ML estimates for possibly hypothetical materials (not simulated directly):

orthorhombic Ca12TaSn4Sb9W4 (space group Pmm2) / ML-GGA-PBEsol / G-modulus 27.0 GPa
amorphous Ge23S40W37 / ML-r²SCAN with HSE06's shift (remark: a learned potential made the glass; this method failed a lab check) / predicted Tauc gap energy E_T 2.02 eV
monoclinic Ti3Ca2O8 (space group C2/m), (110)-oriented surface, from the bulk band edges / ML-HSE / valence band maximum below the vacuum level 7.19 eV
orthorhombic GaZn5Pt6 (space group Immm), (013)-oriented surface / ML-r²SCAN / surface energy γ 1.54 J m⁻²